Estimates, from a fitted model

Columns: ML-estimated incompressibility [GPa]; ML-estimated formation enthalpy [eV/atom]; ML-estimated total thermal conductivity [W m⁻¹ K⁻¹]; ML-estimated volume per atom [Å³]; ML-estimated indentation hardness [GPa]
BiPbS2Cl (I4/mmm, No. 139): 41.2 -0.66 0.63 25.6 0.68
LiDy(CO3)2: 84 -2.40 2.59 10.67 3.77
Ni5In6O14: 171 -1.61 8.9 11.35 7.9
HoAs0.04P0.96O4: 154 -3.38 7.6 11.88 7.8
Te0.04Ru0.96O1.97: 272 -1.07 23.5 10.50 17.6
Ca0.98Pb0.02Te: 41.6 -1.86 4.12 32.1 1.53
ZrRh2 (Fd-3m, No. 227): 205 -0.67 12.9 16.01 7.1
ZnFe2(CO3)4: 85 -1.59 4.45 10.63 5.7
Cu2Ho2Ge4O13: 98 -2.25 3.39 12.78 7.5
CaH2SO5: 47.3 -1.98 1.90 10.88 2.15
Li6Si10O23: 76 -3.02 4.45 11.31 8.8
Cr0.41Pb2.59O4: 34.1 -1.32 1.07 18.14 2.05
RuAs2O7: 63 -1.31 7.6 12.30 7.5
LaGaI: 33.5 -1.29 3.94 31.2 1.89
Mo3C2: 327 -0.15 22.5 11.47 17.0
Ta4VB2: 255 -0.53 34.9 13.51 21.9
CsBiSiO4: 36.9 -2.27 1.11 18.06 3.92
BaTiSiO5 (P21/c, No. 14): 102 -3.32 2.25 13.28 7.0
Si0.9P2Ge0.1: 54 -0.25 8.5 17.91 7.1
NbAsO: 187 -1.55 6.4 14.46 10.2
Nb8Ag3O21: 164 -2.48 1.97 11.58 7.2
BaNFe2O5: 90 -1.75 2.80 13.06 4.81
V4NiO11: 87 -2.21 3.02 12.14 7.0
Ni2W3C0.18N0.82: 374 -0.16 12.9 12.13 15.2
TaAsRh2O8: 198 -1.72 6.9 11.04 12.0
ZnGeSb2: 57 -0.08 7.4 28.1 4.04
Na2Rb2Eu4Nb2O13: 91 -3.00 2.70 15.12 6.2
EuBa2Bi2: 28.1 -1.15 1.31 42.2 1.32
Cs3NiBr5: 12.2 -1.57 0.53 38.6 0.73
Y2Re2O7: 191 -2.73 4.01 12.15 13.0
Al2CuSe4: 49.5 -0.87 2.37 22.8 2.47
YbPrSm4Be2O11: 150 -3.63 2.35 12.73 10.5